# Output of a DFT surrogate for materials that may not exist

Calculations on AsK3O4 (space group I-42m) with ML-HSE yield an electronic permittivity of 2.33.
Calculations on Y2Ag3ScS6 (space group C2/m) with ML-HSE yield an electronic permittivity of 6.30.
With ML-r²SCAN, we obtain for RaTe (space group Cmcm) an electronic permittivity by r2SCAN of 5.56.
With ML-HSE, we obtain for GaHgPSe (space group R3m) an electronic permittivity of 9.6.
Calculations on Li8Zr7N12 (space group C2/m) with ML-r²SCAN yield an electronic permittivity by r2SCAN of 7.55.
Calculations on BKMn6MoO15 (space group Cc) with ML-PBE0 yield an electronic permittivity of 4.71.
Calculations on Ba4Ni3O9 (space group P321) with ML-r²SCAN+U and HSE06 yield an electronic permittivity of 4.81.
Calculations on SrHf2O5 (space group Pnma) with ML-r²SCANh yield an electronic permittivity of 3.61.